Estimates for ideal, clean interfaces

[surrogate r²SCAN+rVV10] NdPt2(100) [Fd-3m]/ScB2(0001) [P6/mmm]: ideal work of separation = 4.2 J/m²
[surrogate r²SCAN+rVV10] Fm-3m Co2FeAl(111) on P63/mmc MoTe2(0001) (remark: this method failed a lab check: work of separation): ideal work of separation = 1.4 J/m²
[surrogate r²SCAN+rVV10] YPt3(100) [Pm-3m]/LaRh(001) [Cmcm]: ideal work of separation = 3.6 J/m²
[surrogate r²SCAN+rVV10] Im-3m Ta(111) on Pnma Sr2Ge(010) (remark: this method failed a lab check: work of separation): ideal work of separation = 2.4 J/m²